Values estimated by a neural network for possibly hypothetical materials:

crystal; symmetry; system; theory; remark; result
amorphous Zr55Hf28Al17 oxide; -; -; ML-r2SCAN with HSE06's shift; "a learned potential made the glass; this method failed a lab check"; estimated Tauc gap 5.24 eV
AgIr(SO4)2; #12; vacancy-mediated Ir self-diffusion, ion charge: 2, path: the easiest; ML-r2SCAN+U on a learned potential's paths; -; diffusion barrier 2.28 eV
γ-Sr2GeSe4(100)/α-Li2O(111) heterostructure; -; -; ML-r2SCAN+rVV10 with HSE06 band edges; -; valence band offset of the film with respect to the substrate 0.39 eV
Mn3Al9Cu4Sn2; #60; -; ML-GGA-PBEsol; -; electron-phonon resistivity at 300 K 41.8 uOhm cm
amorphous Ge12P64Te24; -; -; ML-r2SCAN+rVV10; a learned potential made the glass; mass density 3.86 g/cm^3
DyMn2S3 (10-11) surface; #164; -; ML-r2SCAN+rVV10; -; surface energy σ 0.76 J m⁻²
HfZr2TiO8; #26; -; ML-r2SCAN+rVV10; -; E_form -3.68 eV/atom
MgB2 on SiGe(110); -; -; ML-r2SCAN with HSE06 band edges; this method failed a lab check; n-type Schottky barrier 0.71 eV